A fitted model's guesses:

Task: estimate the ML-r2SCAN+rVV10 result for Br6NaSrY (P-31c) (for T = 300 K).
Answer: lattice thermal conductivity κ_l in the absence of isotopic disorder 0.63 W/(m K)

Q: What does ML-r2SCAN meta-GGA give for TlY(SeO3)2 (Pna21)?
A: The mean κ_lat at room temperature with no phonon–isotope scattering (r2SCAN phonon BTE) is 0.71 W/(m K).